{"formula": "Na3Sn2GeP3", "sg": "Cm", "xc": "ML-r2SCAN+rVV10", "universal elastic anisotropy (AU)": 1.10}
{"formula": "CrZr5", "sg": "P4/mmm", "xc": "ML-r²SCAN", "Debye temperature [K]": 267}